# Estimates from a network trained on simulations

Task: estimate the ML-r²SCAN with HSE06 band edges result for a cobalt atom occupying a zinc lattice site (Co_Zn) in Cd3ZnS4 in P-43m (remark: further charges may be stable).
Answer: transition level ε(0/−) measured down from the CBM 0.0 eV